Surrogate-model predictions for materials that may not exist (not simulated directly):

We ran ML-r2SCAN+rVV10 on SrMgNCl (space group I41/amd) and found that its m_e* is 0.4 m₀.